# Estimates from a network trained on simulations for possibly hypothetical materials

[ML-r2SCAN+rVV10] Br₈Pb₃Sr in R3̄m: estimated E_gap with SO coupling = 2.55 eV
[ML-DFT (r2SCAN)] Ca₃Ni₇Zn₂ in R3̄m: estimated E_gap with SO coupling = 0.00 eV